Predictions of a model fitted to DFT:

ML-r2SCAN gives Mg9Ni7Sn8 (F-43m) a ΔEf of -0.25 eV atom⁻¹.
ML-LDA predicts that La4Pd12Si (Im-3m) has a ΔEf of -0.85 eV atom⁻¹.
ML-r2SCAN predicts that Sr6Ag2Au (P21/c) has a ΔEf of -0.29 eV atom⁻¹.
ML-r2SCAN+U gives NiAu2I4F4 (R-3) a ΔEf of -0.85 eV atom⁻¹.
ML-HSE06 gives SnHg2InS4 (I-42m) a ΔEf of -0.32 eV atom⁻¹.
ML-r2SCAN gives Y3Ge6N11 (P4bm) a ΔEf of -0.69 eV atom⁻¹.
ML-r2SCAN gives Ag2BaCl4 (I41/amd) a ΔEf of -1.60 eV atom⁻¹.
ML-r2SCAN gives MgIn8Cu2Ag (C2/m) a ΔEf of -0.02 eV atom⁻¹.